Machine-learning estimates, not calculations

When TiN(001) deposited on RuO2(100) is calculated with estimated r2SCAN+rVV10 (remark: this method has passed no lab check, and failed one on pairs that react), the reversible work per unit area to separate the interface into two free surfaces is 2.6 J/m².
We ran estimated r2SCAN+rVV10 on Fm-3m Li2Te(111) on Fm-3m Rb2SnCl6(111) and found that its work per unit area to separate the interface into two free surfaces is 0.3 J/m².
When tetragonal Ta5Si3(101) covered by hexagonal Pd2Ge(11-21) is calculated with estimated r2SCAN+rVV10, the work per unit area to separate the interface into two free surfaces is 3.7 J/m².
When tetragonal CdSiAs2(101) covered by cubic MgRh2O4(100) is calculated with estimated r2SCAN+rVV10, the work per unit area to separate the interface into two free surfaces is 1.5 J/m².